Formula  Functional  Remark  Form. energy [eV/atom]
glassy GeYO$_{x}$N$_{y}$ (Ge:Y = 77:23, O:N = 78:22)  ML-DFT-r2SCAN  a learned potential made the glass  -2.1
a-SnYON (34.3 at.% Sn, 3.4 at.% Y, 39.2 at.% O and 23 at.% N)  ML-DFT-r2SCAN  a learned potential made the glass  -1.3
glassy Si$_{0.51}$Sc$_{0.27}$Mg$_{0.22}$O$_{1.645}$  ML-DFT-r2SCAN  a learned potential made the glass  -3.1
glassy Si$_{0.03}$As$_{0.51}$Te$_{0.46}$  ML-r2SCAN+D3  a learned potential made the glass  0.1